Estimates for ideal, clean interfaces

C49 ZrSi2(010) on a cubic TmAu(110) substrate; ML-predicted r2SCAN+rVV10; interface separation energy 2.93 J m-2
rhombohedral CaCN2(01-12) on a tetragonal SrAu2O4(112) substrate; ML-predicted r2SCAN+rVV10; interface separation energy 0.96 J m-2
Fd-3m La2Sn2O7(100) on I-4 Cu2ZnSnS4(100); ML-predicted r2SCAN+rVV10; interface separation energy 1.12 J m-2
CsCl-type YbIn(110) on a cubic CeO2(110) substrate; ML-predicted r2SCAN+rVV10 (remark: this method failed a lab check: work of separation); interface separation energy 2.19 J m-2
Pm-3m SrTl(111) on Pnnm OsSb2(101); ML-predicted r2SCAN+rVV10 (remark: this method failed a lab check: work of separation); interface separation energy 1.87 J m-2
tetragonal Ti5Se4(100) on a hexagonal GaN(10-10) substrate; ML-predicted r2SCAN+rVV10 (remark: this method failed a lab check: work of separation); interface separation energy 0.72 J m-2
tetragonal TiGa3(112) on a fcc Au(110) substrate; ML-predicted r2SCAN+rVV10; interface separation energy 2.33 J m-2
fcc Cu(111) on an α-MoGe2(100) substrate; ML-predicted r2SCAN+rVV10; interface separation energy 2.92 J m-2